compound, method, remark, interface separation energy [J m⁻²]
CuZn(110)/rock salt-type LiF(001) interface, ML-r²SCAN+rVV10, this method failed a lab check, 0.31
TiN(001)/wolframite-type MgWO₄(−111) interface, ML-r²SCAN+rVV10, this method failed a lab check, 1.10
Ni(111)/monazite-type LaPO₄(001) interface, ML-r²SCAN+rVV10, this method failed a lab check, 0.93
TiN(001)/FeB-type TiSi(110) interface, ML-r²SCAN+rVV10, this method failed a lab check, 1.66